Estimates for ideal, clean interfaces

## Fd-3m YRh2(110) on Pm-3m Ba3SnO(110)
ML-r2SCAN+rVV10 results
work of separation (WoS): 1.79 J m⁻²